Provenance: each value below was estimated by a machine-learned model emulating the named method, and none was calculated or measured. Some random noise has been added.

Property: interfacial segregation energy (energy at the preferred interface site, taking the semiconductor interior as zero); system: the YPt3 (relaxed from COD 1537937)/Ge(111) heterointerface hosting Bi on a host lattice site (remark: an idealized interface); ML-estimated r2SCAN value: about -1.2 eV.
For Sb on a host lattice site at the junction of V3Pt and Si(111) (remark: an idealized interface), the interfacial segregation energy (energy at the preferred interface site, taking the semiconductor interior as zero) expected from ML-estimated r2SCAN is -0.7 eV.
Checked the ML-estimated r2SCAN energy of segregation (dopant at the optimal interface site minus dopant in the semiconductor) for the amorphous In0.9P0.1O1.6/Si(001) heterointerface hosting the Fe interstitial (remark: an idealized interface; a learned potential made the glass) and got -0.12 eV.
With ML-estimated r2SCAN+rVV10, the work of adhesion (energy per area to part the interface into relaxed surfaces, leaving the impurity where the energy is lower) for the Ta(110)/bixbyite-type Sc2O3(110) boundary decorated with Zr at a dose of 4.4e14 cm^-2 (remark: this method failed a lab check: a work of adhesion's change between two substrates) is 2.2 J/m2.
Density functional theory with ML-estimated HSE06 puts the neutral-pair binding energy for SiGe (F-43m) containing substitutional Bi on the Ge site and Bi occupying one Ge site as nearest neighbours at 0.46 eV.
Note on the CuAu(101)/monoclinic tungsten trioxide-type WO3(001) stack with 1.0e15 atoms/cm² of Si between the layers (remark: this method failed a lab check: a work of adhesion's change between two substrates): relaxed interfacial work of separation with ML-estimated r2SCAN+rVV10 is about 1.11 J/m2.
Modelling the Nb(110)/TiN(110) (rock salt structure) interface after the addition of 11.3 Al atoms per square nanometre (remark: this method has passed no lab check, and failed one on pairs that react) with ML-estimated r2SCAN+rVV10, one finds that the separation energy per unit area (after relaxation, impurity kept on the side that minimizes the energy) is about 3.20 J/m².
[ML-estimated r2SCAN] The energy of segregation (dopant at the optimal interface site minus dopant in the semiconductor) for the V2B3/Si(001) heterointerface hosting a substitutional Sb atom (remark: an idealized interface) is about -1.4 eV.
